Ba2YAlSe5 (space group P-1) by ML-r²SCAN+rVV10 → m_h 1.05 m₀
glassy hafnium aluminum lanthanum oxide (Al/(Hf+Al+La) = 0.34, La/(Hf+Al+La) = 0.11) by ML-r²SCAN+rVV10 (remark: a learned potential made the glass) → ρ 7.35 g/cm³
tetragonal VGeSbO6 (space group P4_2nm, tetragonal), (110) surface, from the bulk band edges by ML-HSE06 hybrid DFT → ionization potential 7.50 eV
Pa-3 SrN2O6(110) on F-43m BP(110) by ML-r²SCAN+rVV10 with HSE06 band edges → valence band offset of the film with respect to the substrate -4.16 eV
amorphous SiO2/HfO2 with an oxide layer of 75% Ho and 25% Nb by ML-r2SCAN meta-GGA (remark: a learned potential made the glass; this method failed a lab check; the HfO2 is largely crystalline) → threshold-voltage change (ΔV_TH) -0.228 V
orthorhombic NiTeO3 (space group Pnma, orthorhombic), (110) surface, from the bulk band edges by ML-HSE06 hybrid DFT → ionization potential 6.73 eV
monoclinic K3Al2InO6 (space group C2/m, monoclinic) by ML-r2SCAN meta-GGA → m_h 2.98 m₀
triclinic Y2AgCuO4 (space group P-1, triclinic), (011) surface by ML-r2SCAN meta-GGA → surface formation energy 0.81 J m-2
La7AlCu7Rh3 (space group C2/m) by ML-r2SCAN meta-GGA → G-modulus 17.1 GPa
LaSc0.75In0.25O3/BiScO3 on PbSnO3(001) by an ML model of a dielectric-dependent hybrid + spin-orbit coupling (remark: this method failed a lab check) → conduction band offset of the second layer with respect to the first layer -2.11 eV
Pm-3m BaMoO3(110) on Pnma Rb2ZnCl4(010) by ML-r²SCAN+rVV10 (remark: this method failed a lab check) → work of separation 0.79 J m-2
β-AlGaO3–β-Al0.5In0.5GaO3 heterointerface on β-Al0.5Ga1.5O3(010) by an ML model of a dielectric-dependent hybrid + spin-orbit coupling (remark: this method failed a lab check) → conduction band offset of the second layer with respect to the first layer -1.30 eV
zinc-blende SnGe, pair of Ge_Sn and Sn_Ge antisite defects, charge: 0 by ML-r2SCAN meta-GGA → formation energy of a close antisite pair 0.05 eV
amorphous Cr65Co35 oxide by ML-r²SCAN+rVV10 (remark: a learned potential made the glass) → ρ 4.32 g/cm³
PtBa in contact with amorphous HfO2 by ML-r2SCAN meta-GGA (remark: a learned potential made the glass) → work of separation with slabs frozen at the interface geometry 1.94 J m-2
SrCaSn2O6 (space group R-3) by ML-r2SCAN meta-GGA → electron effective mass m* 0.40 m₀
ML ZrSe2 supported on Ta (111) by ML-r²SCAN+rVV10 with HSE06 band edges (remark: this method failed a lab check) → Schottky barrier height for electrons 0.41 eV
In0.0625Al0.6875Ga0.25Sb–Al0.375Ga0.625As0.375Sb0.625 heterointerface on AlP(110) by ML-HSE06 + spin-orbit coupling (remark: this method failed a lab check) → valence band offset of the first layer with respect to the second layer 0.23 eV
Tl(0001) on Sr2TiO4(001) (K2NiF4 structure) by ML-r²SCAN+rVV10 (remark: this method failed a lab check) → work of separation 0.56 J m-2
tetragonal Ti2VBi (space group P4/mmm, tetragonal), (001) surface by an ML model of the study of adsorption in HSE06+D4 (starting from r²SCAN+rVV10's structures) → ΔE_ads(CO) at the HSE06-D4 level -3.27 eV
orthorhombic BaAgFeS2 (space group Cmc2_1, orthorhombic) by ML-HSE06 hybrid DFT → estimated VBM–CBM gap 1.44 eV
tetragonal LaTh2TaO8 (space group I-42m, tetragonal), (001) surface by ML-r2SCAN meta-GGA → surface formation energy 1.15 J m-2
film of cubic La2Hf2O7 (110) on orthorhombic Sc2Se3 (001) by ML-r²SCAN+rVV10 with HSE06 band edges → valence band offset of the film with respect to the substrate -2.42 eV
Ca3Zn3NiGe2 (space group C2/m) by ML-r2SCAN meta-GGA → compression modulus 59 GPa
MgMoO (space group P4/mmm) by ML-r2SCAN meta-GGA → estimated VBM–CBM gap 0.00 eV
orthorhombic TaPbO5 (space group Pnma, orthorhombic), neutral V_Ta defect, Ta-rich by ML-r2SCAN meta-GGA → defect formation energy 14.05 eV
β-Al0.75Ga1.25O3–β-AlIn0.5Ga0.5O3 heterointerface on β-Ga2O3(−201) by an ML model of a dielectric-dependent hybrid + spin-orbit coupling (remark: this method failed a lab check) → conduction band offset of the second layer with respect to the first layer -0.28 eV
trigonal CaCdZnAs2 (space group P3m1, trigonal) by ML-r²SCAN+rVV10 (remark: without LO-TO splitting) → highest optical phonon frequency at Γ 218 cm-1
monoclinic MgPb2F6 (space group P2/m, monoclinic) by ML-r²SCAN+U → electron effective mass m* 0.74 m₀
monolayer WSe2 on Ag(110) by ML-r²SCAN+rVV10 → unrelaxed interfacial cleavage energy 0.69 J m-2
face-centered cubic Rh (100)/orthorhombic ZnSiN2 (010) contact by ML-r²SCAN+rVV10 with HSE06 band edges (remark: this method failed a lab check) → Schottky barrier height for electrons 2.61 eV
amorphous La76Si24 oxide by ML-r2SCAN meta-GGA (remark: a learned potential made the glass) → low-frequency dielectric constant 20.8